Surrogate-model predictions

crystal, space group, case, method, remark, result
alpha-Al₂O₃, R3̄c, Re-Sr pair (Re(Al)–Sr(Al)), surrogate HSE, shallow levels aren't counted, transition level above valence band (-2/-3) 7.75 eV
HfZrO₄, Pc, "vacancy-N pair (V(Hf)–Nᵢ), an ordered alloy", estimated HSE, shallow levels aren't counted, transition level above valence band (-3/-5) 3.85 eV